Machine-learning estimates, not calculations

- cubic NbC(100)/hexagonal Hf(10$\bar{1}$1) interface: estimated r2SCAN+rVV10 work of separation per unit area 3.74 J/m^2
- Pb(111)/LiYF$_{4}$(112) interface: estimated r2SCAN+rVV10 (remark: this method failed a lab check: a work of adhesion's change between two substrates) interface separation energy 0.26 J/m^2
- cubic ZrRu(110)/monoclinic Ta$_{2}$Te$_{3}$(20$\bar{1}$) interface: estimated r2SCAN+rVV10 work of separation per unit area 1.51 J/m^2
- rutile IrO$_{2}$(110)/trigonal Ti$_{6}$O(0001) interface: estimated r2SCAN+rVV10 work of separation per unit area 6.59 J/m^2
- Cmc21 Si2N2O(100) on Pnna BiNbO4(010): estimated r2SCAN+rVV10 work of separation per unit area 1.96 J/m^2
- rock-salt InTe(100)/monoclinic InNbO$_{4}$(110) interface: estimated r2SCAN+rVV10 (remark: this method failed a lab check: work of separation) work of separation per unit area 0.75 J/m^2
- cubic RhSi(100)/cubic ZrB$_{12}$(100) interface: estimated r2SCAN+rVV10 work of separation per unit area 2.62 J/m^2
- AgMg(110)/rutile-type SiO$_{2}$(110) interface: estimated r2SCAN+rVV10 (remark: this method failed a lab check: a work of adhesion's change between two substrates) interface separation energy 0.97 J/m^2
- tetragonal BaWO$_{4}$(101)/monoclinic Ca$_{3}$V$_{2}$O$_{8}$(100) interface: estimated r2SCAN+rVV10 work of separation per unit area 0.99 J/m^2
- Fm-3m ZrO2(110) on Fd-3m Lu2Ti2O7(100): estimated r2SCAN+rVV10 work of separation per unit area 1.77 J/m^2
- cubic Si(110)/half-Heusler YNiSb(110) interface: estimated r2SCAN+rVV10 work of separation per unit area 2.21 J/m^2
- cubic ScSe(100)/brownmillerite Ba$_{2}$In$_{2}$O$_{5}$(100) interface: estimated r2SCAN+rVV10 (remark: this method failed a lab check: work of separation) work of separation per unit area 2.14 J/m^2
- cubic TaN(100)/cubic TiRu(100) interface: estimated r2SCAN+rVV10 work of separation per unit area 4.95 J/m^2
- orthorhombic BiTi$_{8}$O$_{7}$(010)/cubic TaN(100) interface: estimated r2SCAN+rVV10 work of separation per unit area 2.17 J/m^2
- orthorhombic Cu$_{2}$SnTe$_{3}$(010)/NaCl-type ThGe(100) interface: estimated r2SCAN+rVV10 work of separation per unit area 1.09 J/m^2
- CsCl-type NdZn(110)/cubic AlAs(110) interface: estimated r2SCAN+rVV10 (remark: this method failed a lab check: work of separation) work of separation per unit area 1.63 J/m^2
- Ccce AuSn4(110) on P21/c ZrO2(11-1): estimated r2SCAN+rVV10 (remark: this method failed a lab check: work of separation) work of separation per unit area 0.59 J/m^2
- hexagonal NbAu$_{2}$(10$\bar{1}$0)/orthorhombic AuSn$_{4}$(010) interface: estimated r2SCAN+rVV10 work of separation per unit area 2.75 J/m^2
- Pnma Sb2S3(100) on Fm-3m BaO(100): estimated r2SCAN+rVV10 work of separation per unit area 0.37 J/m^2
- hexagonal PtSn(10$\bar{1}$0)/hexagonal MoN(10$\bar{1}$0) interface: estimated r2SCAN+rVV10 work of separation per unit area 1.74 J/m^2
- I4/mmm Pt2Si(100) on P-3m1 MgCl2(0001): estimated r2SCAN+rVV10 (remark: this method failed a lab check: work of separation) work of separation per unit area 0.27 J/m^2
- bcc K(110)/rhombohedral Sb(0001) interface: estimated r2SCAN+rVV10 work of separation per unit area 0.66 J/m^2
- Pd(111)/Y$_{2}$Si$_{2}$O$_{7}$(110) interface: estimated r2SCAN+rVV10 (remark: this method failed a lab check: a work of adhesion's change between two substrates) interface separation energy 1.1 J/m^2
- Ti(0001)/CeO$_{2}$(110) interface: estimated r2SCAN+rVV10 (remark: this method failed a lab check: a work of adhesion's change between two substrates) interface separation energy 3.68 J/m^2
- fcc Ac(100)/hexagonal PbI$_{2}$(0001) [4H polytype] interface: estimated r2SCAN+rVV10 (remark: this method failed a lab check: work of separation) work of separation per unit area 1.04 J/m^2
- orthorhombic HfTe$_{5}$(010)/cubic LaSn$_{3}$(110) interface: estimated r2SCAN+rVV10 work of separation per unit area 0.72 J/m^2
- cubic YB$_{6}$(110)/cubic GaAs(100) interface: estimated r2SCAN+rVV10 (remark: this method failed a lab check: work of separation) work of separation per unit area 1.52 J/m^2
- orthorhombic FeB(110)/face-centered cubic Ag(111) interface: estimated r2SCAN+rVV10 work of separation per unit area 2.06 J/m^2
- orthorhombic Cu$_{2}$SnTe$_{3}$(121)/cubic GaN(110) interface: estimated r2SCAN+rVV10 (remark: this method failed a lab check: work of separation) work of separation per unit area 0.77 J/m^2
- rhombohedral Ni$_{3}$C(10$\bar{1}$4)/tetragonal CoPt(101) interface: estimated r2SCAN+rVV10 work of separation per unit area 3.81 J/m^2
- P63/mmc NiSb(10-10) on I41/a BaWO4(112): estimated r2SCAN+rVV10 (remark: this method failed a lab check: work of separation) work of separation per unit area 0.32 J/m^2
- tetragonal NbAs(001)/wurtzite CuI(10$\bar{1}$0) interface: estimated r2SCAN+rVV10 (remark: this method failed a lab check: work of separation) work of separation per unit area 2.04 J/m^2